compound, symmetry, case, functional, result
CuInTeS, #24, 300 K, ML-r2SCAN+rVV10, monoisotopic lattice thermal conductivity 5.1 W/m-K
potassium rubidium hafnium oxide KRbHf6O13, #8, temperature: 300, ML-r²SCAN, direction-averaged phonon thermal conductivity of the isotopically pure crystal at 300 K from the Boltzmann transport equation with r2SCAN 4.2 W/m-K